compound; space group; system; functional; remark; E(0/−1) - E_VBM [eV]
Mg2GeAs4; Pnma; Mo on As's site; ML-r2SCAN with HSE06 band edges; further charges may be stable; 0.75
NaTlPtO4; Imma, orthorhombic; Sn atom occupying a Na lattice site; ML-HSE06 hybrid DFT; further charges may be stable; 2.23
Ca2Mg9PN9; P21/c; Li on Ca's site; ML-HSE06 hybrid DFT; further charges may be stable; 0.43
GeSi7; P-43m; B on Ge's site; ML-r2SCAN with HSE06 band edges; further charges may be stable; 0.03
LiTaO3; R3c, rhombohedral; vacant Li site; ML-r2SCAN with HSE06 band edges; further charges may be stable; 1.08
HfSnMo4O16; P-3m1, trigonal; O antisite on the Mo site; ML-r2SCAN with HSE06 band edges; further charges may be stable; 2.63
wolframite InNbO4; -; vacant O site; ML-DD-RSH-CAM; further charges may be stable; 4.89
CuP10; P-1; O on P's site; ML-HSE06 hybrid DFT; further charges may be stable; 1.18
AgCd2ScS4; P1, triclinic; N atom occupying a S lattice site; ML-DD-RSH-CAM; further charges may be stable; 0.90
CdZnS2; Pmc2_1, orthorhombic; Li atom occupying a Cd lattice site; ML-r2SCAN with HSE06 band edges; further charges may be stable; 0.27
K2ZnSb(SH)S3; P-1, triclinic; Cl atom occupying a S lattice site; ML-r2SCAN with HSE06 band edges; further charges may be stable; 2.27
Zn2Si2SbAs3; C2, monoclinic; C atom occupying an As lattice site; ML-HSE06 hybrid DFT; further charges may be stable; 0.03
Sr5Ga6O14; P2_1/c, monoclinic; Mg atom occupying a Ga lattice site; ML-HSE06 hybrid DFT; further charges may be stable; 0.89
gamma-Li3PS4; -; Zn atom occupying a Li lattice site; ML-r2SCAN with HSE06 band edges; further charges may be stable; 3.35
Sr3AlAs3; Cmce, orthorhombic; Be atom occupying an Al lattice site; ML-r2SCAN+rVV10 with HSE06 band edges; further charges may be stable; 0.17
Ag2SeO3; P2_1/c, monoclinic; C atom occupying an O lattice site; ML-HSE06 hybrid DFT; further charges may be stable; 2.01
CdSiAs2; I-42d; C on As's site; ML-r2SCAN with HSE06 band edges; further charges may be stable; 0.00
LiCdPO4; R3; Li on Cd's site; ML-DD-RSH-CAM; further charges may be stable; 2.65
wurtzite-stannite Cu2ZnSnS4; -; In atom occupying a Sn lattice site; ML-r2SCAN with HSE06 band edges; further charges may be stable; 0.05
Fe2PtSe9; P21; Sm on Pt's site; ML-DD-RSH-CAM; "further charges may be stable; 4f levels left out"; 0.44
In3AlSb4; I-42m, tetragonal; Mg atom occupying an In lattice site; ML-r2SCAN+rVV10 with HSE06 band edges; further charges may be stable; 0.02
Al2GeSe; I-42d, tetragonal; Mg atom occupying an Al lattice site; ML-DD-RSH-CAM; further charges may be stable; 0.79
RbCrSe2; R3m, rhombohedral; Se antisite on the Rb site; ML-HSE06 hybrid DFT; further charges may be stable; 0.92
Sr2Bi2O2Se3; C2/m; Ga on Bi's site; ML-HSE06 hybrid DFT; further charges may be stable; 1.20
Na3UN3; R-3; N vacancy; ML-r2SCAN with HSE06 band edges; further charges may be stable; 2.37
Na4ZnSb2; R-3m, rhombohedral; vacant Na site; ML-r2SCAN+rVV10 with HSE06 band edges; further charges may be stable; 0.25
YVO4; Cmcm, orthorhombic; Hf atom occupying an Y lattice site; ML-HSE06 hybrid DFT; further charges may be stable; 4.79
ZrSe3; P2_1/m, monoclinic; N atom occupying a Se lattice site; ML-HSE06 hybrid DFT; further charges may be stable; 0.47
Ga8SbAs7; F-43m, cubic; Ni atom occupying an As lattice site; ML-HSE06 hybrid DFT; further charges may be stable; 0.20
Sr8Al10O5(BO3)12; P-1; Li on Sr's site; ML-DD-RSH-CAM; further charges may be stable; 3.04
Si3N4; P31c, trigonal; P atom occupying a N lattice site; ML-r2SCAN with HSE06 band edges; further charges may be stable; 5.14